Estimates for ideal, clean interfaces

ML-estimated r2SCAN+rVV10 gives B (11-20) on HfGeO4 (001) a work of separation W_sep of 1.95 J/m2.
ML-estimated r2SCAN+rVV10 gives Li3As (0001) on Rb2CaH4 (001) a work of separation W_sep of 0.37 J/m2.
ML-estimated r2SCAN+rVV10 gives Mg(0001) on NiGe(210) (MnP structure) (remark: this method has passed no lab check, and failed one on pairs that react) a work of separation W_sep of 1.87 J/m2.
ML-estimated r2SCAN+rVV10 predicts that Co2B (101) on CuInSe2 (110) (remark: this method failed a lab check: work of separation) has a work of separation W_sep of 1.73 J/m2.
ML-estimated r2SCAN+rVV10 gives SmRh (100) on Y4C5 (100) a work of separation W_sep of 2.66 J/m2.
ML-estimated r2SCAN+rVV10 gives Ti (0001) on CuInS2 (101) (remark: this method failed a lab check: work of separation) a work of separation W_sep of 3.09 J/m2.
ML-estimated r2SCAN+rVV10 gives SrPd5 (0001) on CaZn2P2 (0001) (remark: this method failed a lab check: work of separation) a work of separation W_sep of 2.27 J/m2.
ML-estimated r2SCAN+rVV10 predicts that Ta2B (001) on SiS2 (110) (remark: this method failed a lab check: work of separation) has a work of separation W_sep of 1.21 J/m2.
ML-estimated r2SCAN+rVV10 predicts that C2/m TaSb2(10-1) on C2/m NbTe2(20-1) has a work of separation W_sep of 0.52 J/m2.
ML-estimated r2SCAN+rVV10 gives LuPd (100) on rhombohedral Al2O3 (0001) (remark: this method failed a lab check: work of separation) a work of separation W_sep of 2.42 J/m2.
ML-estimated r2SCAN+rVV10 gives Ru2B3 (10-10) on CuSe2 (010) a work of separation W_sep of 1.84 J/m2.
ML-estimated r2SCAN+rVV10 predicts that Y2BiO2 (001) on TiP2S6 (100) (remark: this method failed a lab check: work of separation) has a work of separation W_sep of 2.27 J/m2.
ML-estimated r2SCAN+rVV10 predicts that Pm-3m YPt3(111) on Pm-3m TmAu(111) has a work of separation W_sep of 3.15 J/m2.
ML-estimated r2SCAN+rVV10 gives Tl (10-11) on Nb6C5 (11-1) a work of separation W_sep of 1.91 J/m2.
ML-estimated r2SCAN+rVV10 predicts that Mg (0001) on ZrRh3 (110) has a work of separation W_sep of 3.42 J/m2.
ML-estimated r2SCAN+rVV10 predicts that cubic CsPbBr3 (100) on Pb2ZrTiO6 (110) [perovskite (100)] has a work of separation W_sep of 1.01 J/m2.
ML-estimated r2SCAN+rVV10 gives Fe3Al (100) on BaO (100) (remark: this method failed a lab check: work of separation) a work of separation W_sep of 1.49 J/m2.
ML-estimated r2SCAN+rVV10 predicts that P63/mmc Zn(0001) on P-3m1 Ag2F(10-10) has a work of separation W_sep of 1.45 J/m2.
ML-estimated r2SCAN+rVV10 gives Pbam Ti9Se2(100) on R-3m RbErO2(10-14) (remark: this method failed a lab check: work of separation) a work of separation W_sep of 1.77 J/m2.
ML-estimated r2SCAN+rVV10 gives Fm-3m Co2FeGa(100) on Pm-3m CsCl(110) (remark: this method failed a lab check: work of separation) a work of separation W_sep of 0.44 J/m2.
ML-estimated r2SCAN+rVV10 gives Immm Rb2PtS2(011) on Pmn21 Cu3AsS4(010) a work of separation W_sep of 0.41 J/m2.
ML-estimated r2SCAN+rVV10 gives ZrRh3 (110) on Ca2SnO4 (101) (remark: this method failed a lab check: work of separation) a work of separation W_sep of 2.13 J/m2.
ML-estimated r2SCAN+rVV10 gives Au (100) on BaAgP (0001) (remark: this method failed a lab check: work of separation) a work of separation W_sep of 1.04 J/m2.
ML-estimated r2SCAN+rVV10 gives BaAl2O4 (0001) on GaSb (100) a work of separation W_sep of 0.81 J/m2.
ML-estimated r2SCAN+rVV10 gives P4/mmm PdHg(101) on P63/mmc TaS2(0001) a work of separation W_sep of 0.92 J/m2.
ML-estimated r2SCAN+rVV10 predicts that YGe (010) on Si (111) (remark: this method failed a lab check: work of separation) has a work of separation W_sep of 2.39 J/m2.
ML-estimated r2SCAN+rVV10 gives LiPd (0001) on GdVO4 (100) (remark: this method failed a lab check: work of separation) a work of separation W_sep of 1.99 J/m2.
ML-estimated r2SCAN+rVV10 predicts that ScPt (110) on Nb2Se3 (10-1) has a work of separation W_sep of 1.37 J/m2.
ML-estimated r2SCAN+rVV10 gives Ca (110) on LiBr (100) (remark: this method failed a lab check: work of separation) a work of separation W_sep of 0.37 J/m2.
ML-estimated r2SCAN+rVV10 predicts that Sr(111) on ZrO2(100) (polar orthorhombic hafnia structure) (remark: this method failed a lab check: a work of adhesion's change between two substrates) has a work of separation W_sep of 1.47 J/m2.
ML-estimated r2SCAN+rVV10 gives NiAl (110) on SiO2 (001) (I-42d) (remark: this method failed a lab check: work of separation) a work of separation W_sep of 1.85 J/m2.
ML-estimated r2SCAN+rVV10 gives BiTi8O7 (010) on BaTe3 (100) (remark: this method failed a lab check: work of separation) a work of separation W_sep of 1.17 J/m2.